Estimated by a model fitted to DFT

monoclinic zirconia (P21/c), F-C pair (F_O–C_Zr) by ML-HSE → pair binding energy (energy released on pairing) for neutral defects 1.57 eV
HfZrO4 (Pc), Ge on Hf's site next to W on Hf's site, an ordered alloy by ML-estimated HSE → pair binding energy (energy released on pairing) for Ge_Hf (q = -2) + W_Hf (q = -1) ⇌ (Ge_Hf–W_Hf) (q = -3) -0.15 eV
germanium, Cr-Cl pair (Cr_i–Cl_i) by ML-predicted HSE → pair binding energy (energy released on pairing) for Cl_i (q = +1) + Cr_i (q = +1) ⇌ (Cl_i–Cr_i) (q = +2) 0.38 eV
diamond (carbon), Si-B pair (Si_C–B_C) by surrogate HSE → pair binding energy (energy released on pairing) for neutral defects 0.29 eV
gallium nitride, Ni-C pair (Ni_Ga–C_N) by ML-estimated HSE → pair binding energy (energy released on pairing) for C_N (q = 0) + Ni_Ga (q = 0) ⇌ (C_N–Ni_Ga) (q = 0) 1.12 eV
magnesium oxide, Mn-Zr pair (Mn_i–Zr_Mg) by ML-estimated HSE → pair binding energy (energy released on pairing) for Zr_Mg (q = 0) + Mn_i (q = 0) ⇌ (Zr_Mg–Mn_i) (q = 0) 0.91 eV
alpha-quartz silica, F-Na pair (F_i–Na_Si) by ML-predicted HSE → pair binding energy (energy released on pairing) for Na_Si (q = 0) + F_i (q = 0) ⇌ (Na_Si–F_i) (q = 0) 2.49 eV
monoclinic gallium oxide, vacancy-Mo pair (V_Ga–Mo_Ga) by ML-predicted HSE → pair binding energy (energy released on pairing) for Mo_Ga (q = +1) + V_Ga (q = -2) ⇌ (Mo_Ga–V_Ga) (q = -1) 2.31 eV
m-hafnium oxide, Ni-N pair (Ni_i–N_O) by surrogate HSE → pair binding energy (energy released on pairing) for Fermi level at the host's own trapped hole's level -2.88 eV
cuprous oxide (Pn-3m), Zr-Be pair (Zr_Cu–Be_Cu) by ML-predicted HSE → pair binding energy (energy released on pairing) for neutral defects -1.06 eV
zinc oxide, Mo-Ga pair (Mo_Zn–Ga_Zn) by surrogate HSE → pair binding energy (energy released on pairing) for Ga_Zn (q = +1) + Mo_Zn (q = +3) ⇌ (Ga_Zn–Mo_Zn) (q = +4) -1.37 eV
hexagonal La2O3 (P-3m1), Al on La's site next to W on La's site by ML-predicted HSE → pair binding energy (energy released on pairing) for Al_La (q = -1) + W_La (q = -3) ⇌ (Al_La–W_La) (q = -4) 0.24 eV
alpha-alumina, Ti-Sn pair (Ti_Al–Sn_Al) by estimated HSE → pair binding energy (energy released on pairing) for Sn_Al (q = +1) + Ti_Al (q = +1) ⇌ (Sn_Al–Ti_Al) (q = +2) -0.4 eV
ZrSiO4 (I41/amd), P on Si's site next to interstitial Na by estimated HSE → pair binding energy (energy released on pairing) for neutral defects 2.05 eV
β-silicon nitride, Ti-K pair (Ti_Si–K_Si) by ML-HSE → pair binding energy (energy released on pairing) for K_Si (q = -1) + Ti_Si (q = 0) ⇌ (K_Si–Ti_Si) (q = -1) 0.78 eV
IGZO (P2/m), Be-Sr pair (Be_i–Sr_Zn), chemically ordered alloy by surrogate HSE → pair binding energy (energy released on pairing) for Sr_Zn (q = 0) + Be_i (q = +2) ⇌ (Sr_Zn–Be_i) (q = +2) 0.15 eV